ML estimates for possibly hypothetical materials (not first-principles results)

* cubic ZrNp9AgTe12 (Fm-3m): ML-r²SCAN+rVV10 plasma frequency 1.6 eV
* triclinic Ca7Cu4As16Pd12O (P1): ML-r²SCAN plasma frequency 2.8 eV
* monoclinic Ti2FeGe2 (C2/m): ML-r²SCAN plasma frequency 1.8 eV
* monoclinic Al3Se2S2 (C2/m): ML-r²SCAN plasma frequency 3.4 eV
* TiNiRhIn (I-4m2): ML-r²SCAN plasma frequency 1.8 eV
* Y2Rh2Al (Immm): ML-r²SCAN plasma frequency 3.9 eV
* tetragonal CrFeCoAl (P4/nmm): ML-r²SCAN plasma frequency 2.0 eV
* trigonal Y5TiN6 (P-3): ML-r²SCAN, from the Fermi surface mean plasma energy ħω_p 2.8 eV
* trigonal Ca6Cr12SiSn2Au9 (P3m1): ML-r²SCAN plasma frequency 2.1 eV
* cubic Pd4BiSb12 (Im-3): ML-r²SCAN plasma frequency 3.7 eV
* LiY4GaSi2 (I4/mcm): ML-r²SCAN plasma frequency 1.5 eV
* orthorhombic La3NiAl4 (Pmmn): ML-r²SCAN plasma frequency 2.3 eV
* hexagonal Nb2V5Se13 (P-6m2): ML-r²SCAN+rVV10 plasma frequency 0.9 eV
* monoclinic BaMg3Au (P21/m): ML-r²SCAN plasma frequency 3.6 eV
* monoclinic CeIr2 (P2): ML-r²SCAN plasma frequency 1.7 eV
* orthorhombic PdPtSi2 (Pmc21): ML-r²SCAN plasma frequency 4.8 eV
* orthorhombic YFe4Co (Cmmm): ML-r²SCAN plasma frequency 4.2 eV
* monoclinic Ir3PdSn4 (P2/m): ML-r²SCAN plasma frequency 5.9 eV
* Hf6Nb6Si4NiPt5 (P4mm): ML-r²SCAN plasma frequency 3.0 eV
* triclinic WRh4Pt7 (P-1): ML-r²SCAN plasma frequency 4.1 eV
* monoclinic Pd5CoTe12 (C2/m): ML-r²SCAN+rVV10 plasma frequency 3.2 eV
* tetragonal Tb2MgIr2 (P4/mmm): ML-r²SCAN plasma frequency 3.8 eV
* orthorhombic Ti4Al3Mo4CN3 (Pmn21): ML-r²SCAN plasma frequency 2.8 eV
* orthorhombic Ba5SiTc14Ge3 (Imm2): ML-r²SCAN plasma frequency 2.3 eV